We used a machine-learned model to estimate what the named method would give for every value below; these are not calculations or measurements. Some random noise has been added.

With exchange and correlation described by surrogate r2SCAN meta-GGA, the bulk-to-interface transfer energy (dopant energy at the best interface site minus that in the semiconductor) for Mn at an interstitial site at the SiGe(001) face beneath a layer of a-HfO1.22N0.52 (remark: an idealized interface; a learned potential made the glass) is -0.44 eV.
In this work, the segregation energy (energy change on moving the dopant from inside the semiconductor to its most stable interface site) for O at an interstitial site at the interface that Si(001) forms with Os (remark: an idealized interface) at the surrogate r2SCAN meta-GGA level is about -1.4 eV.
The surrogate r2SCAN meta-GGA number for the best-site segregation energy (interface minus semiconductor interior) of one Cu atom in an interstitial position at the junction of NiGe (MnP type) and Ge(001) (remark: an idealized interface) is -1.39 eV.
[surrogate r2SCAN meta-GGA] The bulk-to-interface segregation energy for an interface between TiAl (L10) and SiGe(110) containing substitutional P (remark: an idealized interface) is -1.45 eV.
Entry for YB2 on Ge(001) with Al at a site normally held by Ge at the interface (remark: an idealized interface): surrogate r2SCAN meta-GGA dopant segregation energy = -0.84 eV.
We consider one Si atom in place of a host Ge atom at the junction of Nb5Si3 and Ge(001) (remark: an idealized interface), for which the surrogate r2SCAN meta-GGA dopant segregation energy (best interface site relative to the semiconductor interior, negative if the interface is preferred) is -0.3 eV.
Within the surrogate r2SCAN meta-GGA approximation, the bulk-to-interface transfer energy (dopant energy at the best interface site minus that in the semiconductor) for C on a host lattice site at the buried interface of PtGe2-covered Ge(001) (remark: an idealized interface) takes the value about -0.2 eV.
Surrogate r2SCAN meta-GGA bulk-to-interface segregation energy for the Sb_Si substitutional defect at the interface of SiGe(001) with an overlayer of Rh2Si (remark: an idealized interface): about -1.4 eV.
With exchange and correlation described by surrogate r2SCAN meta-GGA, the interfacial segregation energy (energy at the preferred interface site, taking the semiconductor interior as zero) for W at an interstitial site at the interface of Si(110) with an overlayer of RuO2 (rutile type) (remark: an idealized interface) is -0.5 eV.
Entry for Sr on Si(110) with a single P atom replacing Si at the interface (remark: an idealized interface): surrogate r2SCAN meta-GGA interfacial segregation energy (energy at the preferred interface site, taking the semiconductor interior as zero) = about -1.9 eV.
Estimated best-site segregation energy (interface minus semiconductor interior) for an interface between Ti3Pd5 (relaxed from COD 1522190) and Si(110) containing a single P atom replacing Si (remark: an idealized interface) (surrogate r2SCAN meta-GGA): -1.0 eV.
When Ag at an interstitial site located at the Ge(001)/a-Al2Si2O7 boundary (remark: an idealized interface; a learned potential made the glass) is treated with surrogate r2SCAN meta-GGA, the bulk-to-interface segregation energy is -2.1 eV.
The interface segregation energy that surrogate r2SCAN meta-GGA assigns to the Pt_i defect at the buried interface of PtSn-covered Si(111) (remark: an idealized interface) is -1.34 eV.
Property: solute segregation energy (energy with the dopant at its preferred interface site less that with it in the semiconductor); system: the Bi-on-Si substitution placed at the NbGe2-on-SiGe(110) interface (remark: an idealized interface); surrogate r2SCAN meta-GGA value: -1.42 eV.
Q: What is the surrogate r2SCAN meta-GGA best-site segregation energy (interface minus semiconductor interior) for the Ti_i defect at an interface site in the Mo/Si(110) stack (remark: an idealized interface)? A: -2.6 eV.
